To the reader: each result here is what a machine-learned model estimates the named functional would give, not a calculation or measurement. Some random noise has been added.

For Au on Ti's site next to interstitial Al in tetragonal SrTiO3 (I4/mcm), the binding energy (positive if they attract) (between neutral defects) expected from surrogate DFT-HSE06 is about 6.3 eV.
For the binding energy E$_{b}$ (positive means attraction) for neutral pair from neutral constituents of the complex formed by Zn in an interstitial position and a substitutional B impurity at the Ge site in α-quartz GeO$_{2}$ (P3$_{1}$21, trigonal), surrogate DFT-HSE06 yields 5.4 eV.
For a system consisting of a palladium-on-magnesium substitution neighboring a beryllium-on-magnesium substitution in B1 MgO, the surrogate DFT-HSE06 Eb for neutral pair from neutral constituents (energy cost of separating the pair) is about 1.03 eV.
Entry for Sb on Ge's site next to interstitial Al in alpha-quartz GeO2 (P3121): surrogate DFT-HSE06 Eb (positive means attraction) for neutral defects = 2.1 eV.
